Output of a DFT surrogate for known or invented materials (not calculations)

ML-r2SCAN+rVV10 gives a Mg2Sn(111)/tetragonal GeO2(110) junction an interface dipole Δ of -2.30 eV.
ML-r2SCAN+rVV10 gives a CaZn2As2(10-11)/Sb2AsS2(20-1) junction an interface dipole Δ of 0.02 eV.